Predictions of a model fitted to DFT for real and hypothetical materials (not calculations)

| compound | symmetry | functional | elastic constant (C44) [GPa] |
|---|---|---|---|
| Ba2Sr2In | I4/mmm, No. 139 | ML-r²SCAN | 9.0 |